{"formula": "amorphous In0.8B0.2O1.5 on 4H-SiC", "xc": "ML-r²SCAN with hybrid band edges", "remark": "a learned potential made the glass; this method failed a lab check", "electron barrier [eV]": -1.85}
{"formula": "a-HoO0.91N0.39/1L-WS2 interface", "xc": "ML-r²SCAN with hybrid band edges", "remark": "a learned potential made the glass; this method failed a lab check; 4f levels left out", "electron barrier [eV]": 2.31}
{"formula": "amorphous Sm0.8Si0.2O1.37N0.15 on GaSb", "xc": "ML-r²SCAN with hybrid band edges", "remark": "a learned potential made the glass; this method failed a lab check; 4f levels left out", "electron barrier [eV]": 2.21}
{"formula": "a-Si0.9B0.1O1.95/Si interface", "xc": "ML-r²SCAN with hybrid band edges", "remark": "a learned potential made the glass; this method failed a lab check", "electron barrier [eV]": 3.24}
{"formula": "a-Tm2Dy2O7/GaSb interface", "xc": "ML-r²SCAN with hybrid band edges, after melting in r²SCAN", "remark": "this method failed a lab check; 4f levels left out", "electron barrier [eV]": 2.19}
{"formula": "a-BTmO3/1L-MoS2 interface", "xc": "ML-r²SCAN with hybrid band edges", "remark": "a learned potential made the glass; this method failed a lab check; 4f levels left out", "electron barrier [eV]": 3.24}
{"formula": "a-Ta0.8Si0.2O1.46N0.63/1L-WSe2 interface", "xc": "ML-r²SCAN with hybrid band edges", "remark": "a learned potential made the glass; this method failed a lab check", "electron barrier [eV]": 0.06}
{"formula": "a-Hf0.9Si0.1O2/1L-MoS2 interface", "xc": "ML-r²SCAN with hybrid band edges", "remark": "a learned potential made the glass; this method failed a lab check", "electron barrier [eV]": 2.35}
{"formula": "a-Al0.8La0.2O0.91N0.39/GaN interface", "xc": "ML-r²SCAN with hybrid band edges", "remark": "a learned potential made the glass; this method failed a lab check", "electron barrier [eV]": 1.81}
{"formula": "a-Sc0.8Tm0.2S1.09N0.27/GaN interface", "xc": "ML-r²SCAN with hybrid band edges", "remark": "a learned potential made the glass; this method failed a lab check; 4f levels left out", "electron barrier [eV]": 0.83}
{"formula": "a-Ba0.8Hf0.2O1.2/GaN interface", "xc": "ML-r²SCAN with hybrid band edges", "remark": "a learned potential made the glass; this method failed a lab check", "electron barrier [eV]": 1.17}
{"formula": "a-Al0.6Sc0.4O1.8N0.2/1L-MoS2 interface", "xc": "ML-r²SCAN with hybrid band edges", "remark": "a learned potential made the glass; this method failed a lab check", "electron barrier [eV]": 2.21}
{"formula": "amorphous Be0.6Si0.4O1.4 on monolayer MoS2", "xc": "ML-r²SCAN with hybrid band edges", "remark": "a learned potential made the glass; this method failed a lab check", "electron barrier [eV]": 3.21}
{"formula": "amorphous ScNbO4 on 4H-SiC", "xc": "ML-r²SCAN with hybrid band edges", "remark": "a learned potential made the glass; this method failed a lab check", "electron barrier [eV]": -0.11}
{"formula": "a-SmO0.91N0.39/4H-SiC interface", "xc": "ML-r²SCAN with hybrid band edges", "remark": "a learned potential made the glass; this method failed a lab check; 4f levels left out", "electron barrier [eV]": -0.54}
{"formula": "a-B0.9Ge0.1O1.13N0.28/GaN interface", "xc": "ML-r²SCAN with hybrid band edges", "remark": "a learned potential made the glass; this method failed a lab check", "electron barrier [eV]": 3.89}
{"formula": "amorphous Al0.7Sc0.3O1.59La0.18 on GaN", "xc": "ML-r²SCAN with hybrid band edges", "remark": "a learned potential made the glass; this method failed a lab check", "electron barrier [eV]": 2.19}
{"formula": "a-Ca0.7Si0.3O1.11N0.12/AlGaAs2 interface", "xc": "ML-r²SCAN with hybrid band edges", "remark": "a learned potential made the glass; this method failed a lab check", "electron barrier [eV]": 1.31}
{"formula": "amorphous La0.8Ti0.2O1.6 on GaN", "xc": "ML-r²SCAN with hybrid band edges", "remark": "a learned potential made the glass; this method failed a lab check", "electron barrier [eV]": 1.81}
{"formula": "a-Si0.6In0.4O1.8/AlGaAs2 interface", "xc": "ML-r²SCAN with hybrid band edges", "remark": "a learned potential made the glass; this method failed a lab check", "electron barrier [eV]": -0.12}
{"formula": "a-Ge0.8Al0.2O1.9/4H-SiC interface", "xc": "ML-r²SCAN with hybrid band edges", "remark": "a learned potential made the glass; this method failed a lab check", "electron barrier [eV]": 0.13}
{"formula": "a-Si2Tm2O7/1L-WSe2 interface", "xc": "ML-r²SCAN with hybrid band edges", "remark": "a learned potential made the glass; this method failed a lab check; 4f levels left out", "electron barrier [eV]": 2.03}
{"formula": "a-Dy2O3/1L-MoTe2 interface", "xc": "ML-r²SCAN with hybrid band edges", "remark": "a learned potential made the glass; this method failed a lab check; 4f levels left out", "electron barrier [eV]": 2.65}
{"formula": "amorphous Si0.9Tb0.1O1.95 on GaN", "xc": "ML-r²SCAN with hybrid band edges", "remark": "a learned potential made the glass; this method failed a lab check; 4f levels left out", "electron barrier [eV]": 3.79}
{"formula": "a-MgO0.61N0.26/GaN interface", "xc": "ML-r²SCAN with hybrid band edges", "remark": "a learned potential made the glass; this method failed a lab check", "electron barrier [eV]": -0.05}
{"formula": "a-Ga0.9Ba0.1O1.05N0.26/GaN interface", "xc": "ML-r²SCAN with hybrid band edges", "remark": "a learned potential made the glass; this method failed a lab check", "electron barrier [eV]": 0.44}
{"formula": "a-Ga0.9Al0.1O1.09P0.27/4H-SiC interface", "xc": "ML-r²SCAN with hybrid band edges", "remark": "a learned potential made the glass; this method failed a lab check", "electron barrier [eV]": -0.61}
{"formula": "amorphous Pr0.5Er0.5O1.09N0.27 on GaN", "xc": "ML-r²SCAN with hybrid band edges", "remark": "a learned potential made the glass; this method failed a lab check; 4f levels left out", "electron barrier [eV]": 0.98}
{"formula": "a-Lu0.7Mg0.3O1.35/4H-SiC interface", "xc": "ML-r²SCAN with hybrid band edges", "remark": "a learned potential made the glass; this method failed a lab check", "electron barrier [eV]": 0.01}
{"formula": "a-ZrO2/GaP interface", "xc": "ML-r²SCAN with hybrid band edges", "remark": "a learned potential made the glass; this method failed a lab check", "electron barrier [eV]": 0.91}
{"formula": "a-Si0.8Sr0.2O1.8/4H-SiC interface", "xc": "ML-r²SCAN with hybrid band edges", "remark": "a learned potential made the glass; this method failed a lab check", "electron barrier [eV]": 2.42}
{"formula": "amorphous Y2Sr2O5 on SiGe", "xc": "ML-r²SCAN with hybrid band edges", "remark": "a learned potential made the glass; this method failed a lab check", "electron barrier [eV]": 1.61}